# ML estimates for materials that may not exist

formula & functional & remark & conduction band offset E_c(second layer) − E_c(first layer) [eV] \\
\hline
LaYO3/LaScO3 on SrTiO3(001) & an ML model of a dielectric-dependent hybrid + SOC & this method failed a lab check & -0.65 \\